Estimates, from a fitted model

For each compound: ML-estimated thermal conductivity [W/m·K]; ML-estimated energy of formation [eV/at.]; ML-estimated Debye characteristic temperature [K]; ML-estimated incompressibility [GPa]; ML-estimated shear modulus [GPa]
SrFPbBiO<sub>3</sub> | 1.1, -2.09, 214, 40.1, 21.7
Sr<sub>0.999</sub>Nd<sub>0.001</sub>F<sub>2.001</sub> | 7.6, -4.23, 381, 70, 35.0
InSbIr | 15, -0.30, 226, 131, 42.3
Ta0.97Re0.03 | 38, -0.04, 263, 204, 74
Sc<sub>3</sub>GaO<sub>6</sub> | 8.0, -3.53, 642, 189, 86
CsTbZnS<sub>3</sub> | 1.2, -1.79, 221, 31.7, 19.2
MnGa<sub>4</sub>CuO<sub>8</sub> | 4.4, -2.04, 494, 181, 65
trigonal Rb<sub>3</sub>Bi<sub>2</sub>I<sub>6</sub>Br<sub>3</sub> [#164] | 0.24, -1.07, 116, 12.8, 6.7
Rb<sub>4</sub>PbO<sub>4</sub> | 1.0, -1.42, 180, 31.4, 11.6
Y2TiPdF12 | 1.6, -3.55, 332, 45.8, 26.2
cubic Tb<sub>3</sub>Cr<sub>5</sub>O<sub>12</sub> [#230] | 5.6, -3.00, 565, 183, 95
RbK2I3 | 1.5, -1.69, 119, 11.6, 5.6
orthorhombic DyAgP<sub>2</sub> [#62] | 15, -0.84, 315, 93, 48.6
Nd<sub>6</sub>Br<sub>7</sub> | 1.5, -1.72, 189, 31.7, 16.3
CuCr<sub>1.33</sub>Sn<sub>0.67</sub>S<sub>4</sub> | 1.4, -0.71, 312, 80, 35.9
OCl | 2.3, -0.15, 151, 6.7, 4.23
CuVS<sub>2</sub> | 1.7, -0.84, 325, 96, 43.2
orthorhombic LaCO<sub>3</sub> [#62] | 2.2, -2.79, 395, 90, 38.7
Eu<sub>3</sub>ZnSb<sub>5</sub> | 1.4, -0.87, 195, 42.3, 24.0
BaMgO<sub>3</sub> | 2.5, -2.52, 387, 95, 49.2
ScGaS<sub>3</sub> | 3.3, -1.56, 303, 44.9, 24.3
CsNdPtS<sub>4</sub> | 1.4, -1.35, 196, 34.5, 17.4
AgIn2O3Cl | 2.8, -1.45, 252, 94, 26.0
Ba2SCl2 | 1.6, -2.74, 218, 34.6, 17.6
Zr<sub>2</sub>Fe<sub>4</sub>C<sub>5</sub> | 12, -0.32, 578, 224, 113
BaGeSe<sub>2</sub> | 1.0, -1.29, 193, 33.5, 17.3
Gd<sub>4</sub>BCr<sub>2</sub>Br<sub>3</sub> | 1.4, -1.07, 219, 49.3, 26.0
Al<sub>0.75</sub>Ga<sub>0.25</sub>CuSe<sub>2</sub> | 2.4, -0.73, 272, 73, 28.9
Mg<sub>2</sub>Si<sub>0.89</sub>Ge<sub>0.11</sub> | 4.6, -0.24, 564, 55, 47.6
TbHS | 4.1, -1.71, 380, 97, 67
KHo(WO<sub>4</sub>)<sub>2</sub> | 2.9, -2.72, 316, 113, 39.2
tetragonal ZnSnP<sub>0.55</sub>As<sub>1.45</sub> [#122] | 3.1, -0.27, 297, 64, 34.7